Neural-network predictions for real and hypothetical materials (not simulated directly).

1. Gd2MgTiO6 (gadolinium magnesium titanium oxide) (P4mm, No. 99): ML-r2SCAN shifted to the HSE06 gap+SOC absorption coefficient at 589 nm from direct transitions 0.0 per μm
2. CaAgPO4 (I-4, No. 82): ML-r2SCAN shifted to the HSE06 gap absorption coefficient at 589 nm from direct transitions 0.0 per μm
3. Cs2RaCe2O7 (I4/mmm): ML-r2SCAN shifted to the HSE06 gap absorption coefficient at 589 nm from direct transitions 0.0 per μm
4. CaYMnNbO6 (Pc, No. 7): ML-r2SCAN shifted to the HSE06 gap absorption coefficient at 589 nm from direct transitions 0.0 per μm